Within ML-r2SCAN+rVV10 with HSE06 band edges, SnSe(100) [Pnma] covered by β-Lu2Si2O7(010) is found to have a VBO (film − the substrate) of -3.05 eV.
hexagonal Al5C3N(0001) covered by perovskite NdScO3(001) was studied in ML-r2SCAN+rVV10 with HSE06 band edges (remark: 4f levels left out), where its VBO (film − the substrate) equals -2.37 eV.
Within ML-r2SCAN+rVV10 with HSE06 band edges, tetragonal AlGaAs2(100) [zincblende (110)] covered by skutterudite IrAs3(100) is found to have a VBO (film − the substrate) of 1.19 eV.
I-42d CuInSe2(110) on F-43m ZnTe(100) was studied in ML-r2SCAN+rVV10 with HSE06 band edges, where its VBO (film − the substrate) equals -0.16 eV.
Within ML-r2SCAN+rVV10 with HSE06 band edges, rhombohedral Sb2TeSe2(0001) covered by monoclinic VS4(11-1) is found to have a VBO (film − the substrate) of -0.45 eV.
Within ML-r2SCAN+rVV10 with HSE06 band edges, P63/mmc YSF(10-10) on Fm-3m AgBr(100) is found to have a VBO (film − the substrate) of -0.91 eV.
trigonal MgAl2C2(10-11) covered by trigonal HfS2(0001) was studied in ML-r2SCAN+rVV10 with HSE06 band edges, where its VBO (film − the substrate) equals -1.33 eV.
P4/nmm BiOF(001) on R-3m KHoS2(0001) was studied in ML-r2SCAN+rVV10 with HSE06 band edges (remark: 4f levels left out), where its VBO (film − the substrate) equals -3.88 eV.
cubic HfO2(111) covered by cubic Ar(100) was studied in ML-r2SCAN+rVV10 with HSE06 band edges, where its VBO (film − the substrate) equals -3.32 eV.
orthorhombic BaCO3(101) covered by cubic ZnGa2O4(100) was studied in ML-r2SCAN+rVV10 with HSE06 band edges, where its VBO (film − the substrate) equals -0.77 eV.
Within ML-r2SCAN+rVV10 with HSE06 band edges, tetragonal CdZnTe2(100) [zincblende (110)] covered by rhombohedral IrF3(0001) is found to have a VBO (film − the substrate) of -0.63 eV.
Within ML-r2SCAN+rVV10 with HSE06 band edges, orthorhombic BaI2(001) covered by rhombohedral Al2O3(0001) is found to have a VBO (film − the substrate) of -1.87 eV.
cubic Na2S(110) covered by cubic BAs(110), lattice match 2 was studied in ML-r2SCAN+rVV10 with HSE06 band edges, where its VBO (film − the substrate) equals 2.51 eV.
P-3m1 La2O2S(0001) on I-42d CuGaSe2(110) was studied in ML-r2SCAN+rVV10 with HSE06 band edges, where its VBO (film − the substrate) equals -1.55 eV.
Within ML-r2SCAN+rVV10 with HSE06 band edges, rock-salt LiH(100) covered by trigonal MgI2(0001) is found to have a VBO (film − the substrate) of -1.75 eV.
I41/a CaMoO4(112) on F-43m GaAs(111)B, fit 2 was studied in ML-r2SCAN+rVV10 with HSE06 band edges, where its VBO (film − the substrate) equals -4.23 eV.
P-4m2 AlInP2(100) [zincblende (110)] on I-42m Zr3GeO8(001) was studied in ML-r2SCAN+rVV10 with HSE06 band edges, where its VBO (film − the substrate) equals 3.29 eV.
Within ML-r2SCAN+rVV10 with HSE06 band edges, cubic CdS(110) covered by orthorhombic Sr2Ta2O7(010) is found to have a VBO (film − the substrate) of -1.72 eV.
Pnma SrHfO3(010) on I-42d CuInS2(110) was studied in ML-r2SCAN+rVV10 with HSE06 band edges, where its VBO (film − the substrate) equals -2.27 eV.
Within ML-r2SCAN+rVV10 with HSE06 band edges, trigonal Pr2O2S(0001) covered by cubic Li3Sb(111), lattice match 2 (remark: 4f levels left out) is found to have a VBO (film − the substrate) of 2.95 eV.
cubic GeTe(100) covered by 4H-CdBr2(0001) [4H polytype] was studied in ML-r2SCAN+rVV10 with HSE06 band edges, where its VBO (film − the substrate) equals -3.61 eV.
Within ML-r2SCAN+rVV10 with HSE06 band edges, trigonal GaPO4(10-12) covered by ferroelectric orthorhombic HfO2(110) is found to have a VBO (film − the substrate) of 1.01 eV.
Within ML-r2SCAN+rVV10 with HSE06 band edges, monoclinic ZrS3(001) covered by hexagonal CdSe(0001)A is found to have a VBO (film − the substrate) of 1.15 eV.
Within ML-r2SCAN+rVV10 with HSE06 band edges, cubic Rb2TeCl6(111) covered by tetragonal ZnGa2S4(100) is found to have a VBO (film − the substrate) of -1.37 eV.